film of trigonal Ag₂F (01-11) on orthorhombic Sr₃GeO (010)
functional: ML-r²SCAN+rVV10
remark: this method failed a lab check
work per unit area to separate the interface into two free surfaces: 1.69 J/m²

film of hexagonal Tb (10-11) on cation-ordered rock-salt Li₃NbO₄ (100)
functional: ML-r²SCAN+rVV10
remark: this method failed a lab check
work per unit area to separate the interface into two free surfaces: 1.60 J/m²

film of hexagonal Hf (0001) on pyroxene-type BiGaO₃ (100)
functional: ML-r²SCAN+rVV10
remark: this method failed a lab check
work per unit area to separate the interface into two free surfaces: 3.92 J/m²

film of cubic CaO (100) on tetragonal YPO₄ (110)
functional: ML-r²SCAN+rVV10
remark: this method failed a lab check
work per unit area to separate the interface into two free surfaces: 0.77 J/m²

film of delafossite PtCoO₂ (01-12) on cubic Ge (110), lattice match 2
functional: ML-r²SCAN+rVV10
remark: this method failed a lab check
work per unit area to separate the interface into two free surfaces: 1.74 J/m²

film of tetragonal Zr₅Te₄ (110) on TiSi₂ (111) [Fddd]
functional: ML-r²SCAN+rVV10
remark: this method failed a lab check
work per unit area to separate the interface into two free surfaces: 1.17 J/m²

film of hexagonal MgB₂ (10-11) on monoclinic CuAl (11-2)
functional: ML-r²SCAN+rVV10
remark: this method failed a lab check
work per unit area to separate the interface into two free surfaces: 2.53 J/m²

film of monoclinic As₂Te₃ (001) on cubic Ge (110)
functional: ML-r²SCAN+rVV10
remark: this method failed a lab check
work per unit area to separate the interface into two free surfaces: 0.93 J/m²

film of rhombohedral B (11-20) on cubic TiN (100)
functional: ML-r²SCAN+rVV10
remark: this method failed a lab check
work per unit area to separate the interface into two free surfaces: 2.21 J/m²

film of hexagonal LaCu₂ (10-11) on cubic Si (110), lattice match 3
functional: ML-r²SCAN+rVV10
remark: this method failed a lab check
work per unit area to separate the interface into two free surfaces: 2.64 J/m²

P6/mmm VB2(10-12) on P-3m1 Ta2C(0001)
functional: ML-r²SCAN+rVV10
remark: this method failed a lab check
work per unit area to separate the interface into two free surfaces: 5.21 J/m²

P42/mnm NiF2(100) on P63/mmc V2AlC(0001)
functional: ML-r²SCAN+rVV10
remark: this method failed a lab check
work per unit area to separate the interface into two free surfaces: 2.79 J/m²

Fm-3m Co2MnSi(110) on Fd-3m PrMg2(110)
functional: ML-r²SCAN+rVV10
remark: this method failed a lab check
work per unit area to separate the interface into two free surfaces: 2.62 J/m²

film of rock-salt ThGe (100) on cubic Ca₃SnO (110)
functional: ML-r²SCAN+rVV10
remark: this method failed a lab check
work per unit area to separate the interface into two free surfaces: 0.89 J/m²

film of cubic LaCd (100) on tetragonal ZnGeP₂ (100)
functional: ML-r²SCAN+rVV10
remark: this method failed a lab check
work per unit area to separate the interface into two free surfaces: 2.72 J/m²

film of tetragonal Ti₅Se₄ (110) on cubic SiGe (110)
functional: ML-r²SCAN+rVV10
remark: this method failed a lab check
work per unit area to separate the interface into two free surfaces: 1.11 J/m²

film of cubic ScAs (100) on cubic GaAs (110)
functional: ML-r²SCAN+rVV10
remark: this method failed a lab check
work per unit area to separate the interface into two free surfaces: 0.62 J/m²

film of cubic RbF (100) on rhombohedral BiI₃ (0001)
functional: ML-r²SCAN+rVV10
remark: this method failed a lab check
work per unit area to separate the interface into two free surfaces: 0.14 J/m²

Fd-3m LiZn(111) on C2/m Ca3V2O8(100)
functional: ML-r²SCAN+rVV10
remark: this method failed a lab check
work per unit area to separate the interface into two free surfaces: 0.96 J/m²

film of trigonal TiTe₂ (0001) on trigonal CaCd₂P₂ (10-11), lattice match 3
functional: ML-r²SCAN+rVV10
remark: this method failed a lab check
work per unit area to separate the interface into two free surfaces: 0.47 J/m²

Fm-3m Pt(111) on P6322 BaAl2O4(0001)
functional: ML-r²SCAN+rVV10
remark: this method failed a lab check
work per unit area to separate the interface into two free surfaces: 1.44 J/m²

C2/m BiSe2(10-1) on Fm-3m ZrO2(111)
functional: ML-r²SCAN+rVV10
remark: this method failed a lab check
work per unit area to separate the interface into two free surfaces: 0.51 J/m²

P2/c ScTaO4(110) on Pbam Pb3O4(110)
functional: ML-r²SCAN+rVV10
remark: this method failed a lab check
work per unit area to separate the interface into two free surfaces: 0.77 J/m²

film of cubic K₂O (111) on orthorhombic CsCuO (110)
functional: ML-r²SCAN+rVV10
remark: this method failed a lab check
work per unit area to separate the interface into two free surfaces: 0.38 J/m²

film of cubic SrHg (111) on delafossite PtCoO₂ (0001)
functional: ML-r²SCAN+rVV10
remark: this method failed a lab check
work per unit area to separate the interface into two free surfaces: 3.82 J/m²

film of B1 LiF (100) on t-HfO₂ (001), lattice match 3
functional: ML-r²SCAN+rVV10
remark: this method failed a lab check
work per unit area to separate the interface into two free surfaces: 0.59 J/m²

film of cubic HfO₂ (110) on orthorhombic AlGaN₂ (100) [wurtzite (11-20)]
functional: ML-r²SCAN+rVV10
remark: this method failed a lab check
work per unit area to separate the interface into two free surfaces: 2.09 J/m²

film of CuAl2-type FeSn₂ (110) on chalcopyrite CuAlTe₂ (110)
functional: ML-r²SCAN+rVV10
remark: this method failed a lab check
work per unit area to separate the interface into two free surfaces: 0.99 J/m²

film of chalcopyrite CaGeN₂ (001) on orthorhombic CaSnO₃ (010)
functional: ML-r²SCAN+rVV10
remark: this method failed a lab check
work per unit area to separate the interface into two free surfaces: 2.86 J/m²

P4/mmm CuAu(101) on Pm-3m NdZn(100)
functional: ML-r²SCAN+rVV10
remark: this method failed a lab check
work per unit area to separate the interface into two free surfaces: 2.74 J/m²

film of orthorhombic Cu₃Ge (001) on orthorhombic LaAsTe (001)
functional: ML-r²SCAN+rVV10
remark: this method failed a lab check
work per unit area to separate the interface into two free surfaces: 1.15 J/m²

film of orthorhombic perovskite BaTiO₃ (010) on corundum-type Mg₄Nb₂O₉ (0001), lattice match 2
functional: ML-r²SCAN+rVV10
remark: this method failed a lab check
work per unit area to separate the interface into two free surfaces: 1.09 J/m²